These notes report only estimates from a machine-learned model of what the named methods would give, not calculations or measurements. Some random noise has been added.

Question: For Be on a host lattice site sitting between the W film and the Si(110) surface (remark: an idealized interface), what is the best-site segregation energy (interface minus semiconductor interior) in surrogate r2SCAN? Answer: -1.6 eV.
Estimated interstitial trapping energy for the defect in Si made by adding interstitial Zn to the S3V complex (remark: all defects neutral) (surrogate HSE06): 2.6 eV.
The surrogate HSE06 data give the binding energy (drop in energy from two distant neutral defects to one neutral pair) for Sn occupying one Mo site as a nearest neighbour of the In-on-Mo substitution in bulk 2H-MoS2 as 0.5 eV.
What does surrogate r2SCAN give for the relaxed work of separation (cost per unit area of detaching the film, with the impurity on the more favourable face) of the Rh(001)/spinel-type MgGa2O4(001) boundary decorated with Ti at 8.7 atoms per nm² (remark: not checked against measurements)? 3.1 J/m2.
In the surrogate r2SCAN description of an extra Zn atom between lattice sites at the buried interface of C49-TiSi2-covered SiGe(110) (remark: an idealized interface), the segregation energy per dopant atom is -2.0 eV.
The film-substrate work of separation (including relaxation, with the impurity remaining on the surface where it is more stable) that surrogate r2SCAN assigns to Co(0001) on fluorite-type CeO2(111) with B at 0.43 monolayer coverage trapped beneath the film (remark: not checked against measurements) is about 2.5 J/m².
When Cl at a site normally held by As directly beside Mo occupying one Ga site in In0.5Ga0.5As, with In and Ga in alternate (001) planes (the real alloy is mostly random) is treated with surrogate HSE06, the neutral binding energy (referenced to the two isolated neutral defects, positive if pairing is favoured) is 0.2 eV.
At the surrogate r2SCAN level, the interfacial work of separation (both surfaces relaxed, impurity retained by the one that binds it more strongly) for the Mo(110)/Co2Si-type Ni2Si(100) stack with S at a dose of 3.9e14 cm^-2 between the layers (remark: not checked against measurements) is 1.5 J/m2.
For a system consisting of B at an interstitial site taken up by a single Zr vacancy in Hf0.5Zr0.5O2 in hafnia's polar orthorhombic form, with Hf and Zr in alternate (001) planes, the surrogate HSE06 binding energy (cost of moving the two defects far apart, all species neutral) is about 9.2 eV.
With exchange and correlation described by surrogate r2SCAN+rVV10, the work of separation for an interface holding F at a dose of 6.5e14 cm^-2 between Zr(0001) and La2O3(0001) (A-type sesquioxide structure) (remark: this method failed a lab check: a work of adhesion's change between two substrates) is 1.46 J/m².
The segregation energy per atom (most stable interface position minus a position inside the semiconductor) for interstitial Ru in the interfacial region of ZrSi/Ge(001) (remark: an idealized interface), according to surrogate r2SCAN, is -3.1 eV.
In this work, the interfacial work of separation (both surfaces relaxed, impurity retained by the one that binds it more strongly) for an interface holding Al at 4.6 atoms per nm² between Sb(0001) and CoSi2(111) (fluorite structure) (remark: not checked against measurements) at the surrogate r2SCAN level is 0.56 J/m².
